Estimates, from a fitted model

Columns: ML-estimated band gap [electron-volts]; ML-estimated melting temperature T_m [K]
AgZn2Si0.8Sn0.2Se4: 2.09, 1184
In1.8Cu0.3Se2.7: 1.16, 1218
MoSc₃O₇: 1.81, 2052
GdSbO₄: 4.31, 2047
Rb₀.₈₅K₀.₁₅HgSbSe₃ [P2₁/c, monoclinic]: 1.69, 770
RbTbO2: 5.03, 2107
Na2Ag3As3S7: 2.18, 727
Rb₇P₃O₁₁: 6.11, 1201
In₀.₃Ga₀.₆As₀.₇P₀.₄: 1.36, 1172
ScCsSe₂: 2.38, 1575
Cu₁.₈₆Ag₀.₁₄ZnSnSe₄ [I-4, tetragonal]: 0.99, 1115
Cd₃Sn₂Li₂S₈: 2.72, 1138
Zr₀.₂₉Ti₀.₇₁Se₂: 0.14, 1393
WBi₆Cu₅S₆O₁₀: 1.03, 1090
Bi₂Cu₂Sr₂BaO₈: 1.60, 1485
GeAsInSe4: 1.57, 882
La₂O₂CNa₂: 1.52, 1428
TiH₁₀Br₄O₅: 3.03, 408
MnMgDy₂O₆: 2.47, 2097
Sc0.92Tl0.08IS: 2.20, 1442
Cd3In2(PO4)4: 4.11, 1478
Cd₆P₄PbCl₆: 2.21, 904
HgH10N2Br4O: 3.03, 468
PbMo₀.₈W₀.₂O₄: 3.44, 1269